Estimates only: a machine-learned model predicted what each named method would give, and no value below is a calculation or measurement. Some random noise has been added.

Within the estimated r2SCAN+rVV10 approximation, the relaxed work of adhesion for the Al3Sc (111)/YOF (0001) interface with boron at an areal density of 8.1 nm^-2 (remark: this method failed a lab check: a work of adhesion's change between two substrates) takes the value 0.4 J/m^2.
With estimated r2SCAN+rVV10, the interfacial work of separation for an overlayer of Ba (110) on Ta2C (01-11) with 1.2e15 atoms/cm² of oxygen at the buried interface (remark: this method has passed no lab check, and failed one on pairs that react) is about 3.0 J/m^2.
With estimated r2SCAN+rVV10, the relaxed film-substrate work of separation for the W (110)/NbO (110) boundary decorated with fluorine at 2/3 monolayer coverage (remark: this method has passed no lab check, and failed one on pairs that react) is 0.7 J/m^2.
In the case of the Sn (100)/rock salt-structured TaN (110) interface with oxygen impurities at 1.3e15 cm⁻² (remark: not checked against measurements), the relaxed separation work from estimated r²SCAN is about 0.2 J/m^2.
Applied to Rh (111) deposited over nitrogen at an areal density of 8.9 nm^-2 on KTaO3 (110) (remark: not checked against measurements), estimated r²SCAN gives the relaxed adhesion energy (work per area to split the interface, minimized over which surface keeps the impurity) as 0.05 J/m^2.
Checked the estimated r2SCAN+rVV10 relaxed separation work (lower of the values for leaving the impurity on the film or on the substrate) for a film of Cu (111) on baddeleyite-structured HfO2 (111) with an amount of sulfur equivalent to 0.44 ML at the interface (remark: this method failed a lab check: a work of adhesion's change between two substrates) and got 0.8 J/m^2.
Modelling the RuAl (110)/ScB2 (10-11) stack with hydrogen at 10.7 atoms per nm² between the layers (remark: not checked against measurements) with estimated r²SCAN, one finds that the interfacial work of separation is 1.6 J/m^2.
With the estimated r²SCAN functional, the separation energy per unit area (after relaxation, impurity kept on the side that minimizes the energy) for an overlayer of Re (0001) on β-silicon nitride-structured Si3N4 (0001) with carbon at 0.57 monolayer coverage at the buried interface (remark: not checked against measurements) works out to about 3.0 J/m^2.
What does estimated r²SCAN give for the work of adhesion (energy per area to part the interface into relaxed surfaces, leaving the impurity where the energy is lower) of the Bi (0001)-on-NiGe (011) interface carrying magnesium at a coverage of 2.12 ML (remark: not checked against measurements)? 1.0 J/m^2.
With the estimated r²SCAN functional, the work of separation (relaxed, with the impurity staying on whichever surface gives the lower energy) for the CuPd (110)-on-tetragonal zirconia-structured HfO2 (101) interface carrying oxygen at 5.6 atoms per nm² (remark: not checked against measurements) works out to 1.0 J/m^2.
The estimated r2SCAN+rVV10 value of the relaxed separation work for Na (110) on Sc2O3 (110) with an amount of boron equivalent to 0.42 ML where the two meet (remark: this method failed a lab check: a work of adhesion's change between two substrates) is about 0.5 J/m^2.
Estimated r2SCAN+rVV10 interfacial work of separation for an overlayer of Ir (111) on Ru-terminated RuSi (111) with 9.1e14 atoms/cm² of chlorine at the buried interface (remark: this method has passed no lab check, and failed one on pairs that react): about 0.9 J/m^2.
The table lists the estimated r2SCAN+rVV10 relaxed interfacial work of separation for an overlayer of Sn (100) on V-terminated V2AlC (0001) with zirconium impurities at 7.8e14 cm⁻² at the buried interface (remark: this method has passed no lab check, and failed one on pairs that react) as 3.24 J/m^2.
The table lists the estimated r²SCAN work of separation for Au (111)/NiSi2 (110) with 4.9 titanium atoms per square nanometre between film and substrate (remark: not checked against measurements) as about 1.94 J/m^2.
We report the estimated r²SCAN relaxed separation work (lower of the values for leaving the impurity on the film or on the substrate) for the Nb (110)/polar orthorhombic hafnia-structured ZrO2 (210) interface with boron impurities at 8.6e14 cm⁻² (remark: not checked against measurements) as about 1.56 J/m^2.
Turning to the In (101)/Al-terminated V2AlC (0001) interface after the addition of 0.29 ML of phosphorus (remark: not checked against measurements), the estimated r²SCAN relaxed film-substrate work of separation amounts to 0.5 J/m^2.
